Surrogate-model predictions

Calculations on the 1NN complex of interstitial Na with an empty N lattice site in h-BN (P63/mmc) with ML-HSE06 (remark: shallow levels aren't counted) yield a -1/-2 thermodynamic level (from VBM) of 5.39 eV.
With ML-HSE06, we obtain for a nearest-neighbor pair of a Te atom occupying an O site and a Sb_Ge substitution in quartz-type GeO2 (remark: shallow levels aren't counted) an energy of the +4/+3 transition above the valence band top of 0.23 eV.
Calculations on a complex of Sr occupying one Hf site and Sr occupying one Zr site at nearest-neighbour separation in HfZrO4 (Pc) (an ordered alloy) with surrogate HSE06 (remark: shallow levels aren't counted) yield a +2/+1 charge-state transition energy above the VBM of 0.41 eV.
Calculations on a pair made of a vanadium substitutional on C and a Mn substitutional on C in zinc blende SiC with ML-estimated HSE (remark: shallow levels aren't counted) yield a (2+/+) thermodynamic transition level above the valence band edge of 0.98 eV.
With ML-estimated HSE06, we obtain for a Co atom at an interstitial site next to an extra, interstitial Fe atom in monoclinic HfO2 (P21/c) (remark: shallow levels aren't counted) an energy of the +5/+4 transition above the valence band top of 1.34 eV.
Calculations on a Sb vacancy beside substitutional Li on the Ga sublattice in GaSb-I with ML-HSE06 (remark: shallow levels aren't counted) yield a location of ε(+1/-1) above the valence band edge of 0.02 eV.
Calculations on the nearest-neighbour configuration of the Ta_Ga substitutional defect and an interstitial Be atom in hexagonal GaN with ML-estimated HSE06 (remark: shallow levels aren't counted) yield a transition level above valence band (+2/+1) of 2.94 eV.
With estimated HSE06, we obtain for one Zn atom in place of a host Ti atom next to the Nb-on-Ti substitution in rutile (TiO2) (remark: shallow levels aren't counted) a ε(-1/-2) − E_V of 3.25 eV.
With ML-HSE06, we obtain for As at a site normally held by O and one Mg atom in place of a host Si atom on neighbouring sites in α-quartz SiO2 (remark: shallow levels aren't counted) a location of ε(+2/+1) above the valence band edge of 1.62 eV.
Calculations on substitutional Li on the Zr site immediately neighbouring the P-on-Si substitution in zircon, ZrSiO4 with ML-predicted HSE06 (remark: shallow levels aren't counted) yield a location of ε(+1/0) above the valence band edge of 0.61 eV.
Calculations on Ca on Zn's site next to Ta on Zn's site in zinc-blende ZnSe with estimated HSE06 (remark: shallow levels aren't counted) yield a transition level for +1/0 relative to the VBM of 2.24 eV.
Calculations on a complex of Y in place of one Ca atom and a C interstitial in fluorite CaF2 with ML-estimated HSE06 (remark: shallow levels aren't counted) yield a location of ε(+1/0) above the valence band edge of 5.43 eV.
With ML-estimated HSE06, we obtain for Sr at a site normally held by Zn immediately neighbouring substitutional Re on the Zn site in wurtzite ZnO (remark: shallow levels aren't counted) a transition level above valence band (+3/+2) of 1.14 eV.
Calculations on substitutional Cu on the Al site as a nearest neighbour of S substituting for O in α-Al2O3 with ML-HSE06 (remark: shallow levels aren't counted) yield a E(0/-1) − E_VBM of 2.43 eV.
Calculations on a W_Zr substitution paired with a H_i interstitial in monoclinic ZrO2 (P21/c) with surrogate HSE06 (remark: shallow levels aren't counted) yield a transition level above valence band (-2/-3) of 5.14 eV.
Calculations on the Fe_Ga-H_i complex in crystalline InGaZnO4, with Ga and Zn ordered in rows with estimated HSE06 (remark: shallow levels aren't counted) yield a thermodynamic +2/+1 level above the valence band of 0.02 eV.
With estimated HSE06, we obtain for the nearest-neighbour pair of one Mn atom in an interstitial position and one N atom in place of a host Si atom in diamond cubic Si (Fd-3m) (remark: shallow levels aren't counted) a +1/0 charge-state transition energy above the VBM of 0.54 eV.
With ML-HSE06, we obtain for O on Ge's site next to Ti on Ge's site in diamond-cubic Ge (remark: shallow levels aren't counted) a ε(0/-1) referenced to the valence band edge of 0.66 eV.
With ML-predicted HSE06, we obtain for Si on C's site next to Sn on C's site in C (Fd-3m) (remark: shallow levels aren't counted) an energy of the +2/+1 transition above the valence band top of 0.2 eV.
With estimated HSE06, we obtain for the 1NN complex of one C atom in place of a host O atom with Na substituting for Ti in antiferrodistortive SrTiO3 (remark: shallow levels aren't counted) a ε(+3/+1) − E_V of 2.16 eV.
With estimated HSE06, we obtain for S substituting for O next to Sn substituting for In in c-In2O3 (remark: shallow levels aren't counted) a +3/+1 charge-state transition energy above the VBM of 1.12 eV.
With ML-HSE06, we obtain for Mo replacing a Ga atom next to substitutional Sn on the Ga sublattice in beta-Ga2O3 (remark: shallow levels aren't counted) a transition level for +4/+3 relative to the VBM of 1.01 eV.
Calculations on As at a Sc site next to a vacant Sc site in cubic Sc2O3 (Ia-3) with ML-estimated HSE06 (remark: shallow levels aren't counted) yield a -3/-5 level relative to the VBM of 5.25 eV.
Calculations on N substituting for O immediately neighbouring Mg occupying one Y site in cubic Y2O3 with surrogate HSE06 (remark: shallow levels aren't counted) yield a +1/-1 charge-state transition energy above the VBM of 2.41 eV.